Estimated by a model fitted to DFT

crystal; space group; system; theory; remark; result
diamond (C); -; Sn on C's site next to interstitial Be; estimated HSE06; shallow levels aren't counted; transition level above valence band (+1/0) 3.21 eV
rock-salt MgO; -; complex of a Fe_Mg substitution and an extra, interstitial F atom; ML-estimated HSE06; shallow levels aren't counted; E(0/-1) − E_VBM 3.9 eV
monoclinic HfO2; -; complex of Ta substituting for Hf and W substituting for Hf; ML-HSE06; shallow levels aren't counted; +1/0 level relative to the VBM 4.5 eV
InGaZnO4; P2/m; nearest-neighbour configuration of one Hf atom in place of a host Ga atom and the Fe-on-Zn substitution, an ordered alloy; estimated HSE06; shallow levels aren't counted; transition level above valence band (+2/+1) 1.77 eV
4H-SiC; -; complex of a C interstitial and interstitial Mn; surrogate HSE06; shallow levels aren't counted; location of ε(0/-1) above the valence band edge 2.5 eV
rutile GeO2; -; F on O's site next to Y on Ge's site; ML-estimated HSE06; shallow levels aren't counted; (+1/0) level measured from the valence band maximum 0.33 eV
beta-Ga2O3; -; Li on Ga's site next to interstitial Fe; ML-estimated HSE06; shallow levels aren't counted; +1/0 thermodynamic level (from VBM) 1.12 eV
β-Si3N4; -; Ga_Si-N_i complex; ML-predicted HSE06; shallow levels aren't counted; +1/0 ionization level above the VBM 0.84 eV